Every entry in this file is a machine-learned estimate of what the listed functional would return, not a calculated or measured result. Some random noise has been added.

At the surrogate HSE06 hybrid DFT level, the E_b for neutral pair from neutral constituents (positive if bound) for the Ba_{La}–Ni_{Al} pair in rhombohedral perovskite lanthanum aluminate is about 0.6 eV.
For interstitial Co next to interstitial Li in zinc-blende GaP (F-43m), the surrogate HSE06 hybrid DFT binding energy (positive if they attract) (between neutral defects) is about 1.0 eV.
For Te replacing S complexed with Na at an interstitial site in zinc-blende ZnS (F-43m, #216), the complex binding energy for neutral defects (energy released on pairing) at the surrogate HSE06 hybrid DFT level of theory is 0.3 eV.
For a pair made of Pt incorporated on the Mg sublattice and Se incorporated on the O sublattice in MgO, the binding energy (> 0 is attractive) for neutral pair from neutral constituents expected from surrogate HSE06 hybrid DFT is 1.17 eV.
